Estimates, from a fitted model

Columns: ML-estimated formation energy [eV/atom]; ML-estimated melting temperature T_m [K]; ML-estimated Debye characteristic temperature [K]; ML-estimated polycrystalline shear modulus [GPa]
La₆NiN₃Co₂F₁₅: -3.25 1500 345 42.0
Gd0.97Eu0.03CoO2.968: -2.60 2000 468 93
Sc₀.₂₃Er₀.₇₇Al₂: -0.52 1600 410 59
CeGa₄Ni: -0.57 1200 300 48.7
Ba2NiSeO6: -2.08 1600 351 44.1
MgAg₂: -0.15 1100 227 23.4
Zn₂SO₄: -1.66 1100 329 21.7
SiPd₃: -0.62 1500 320 59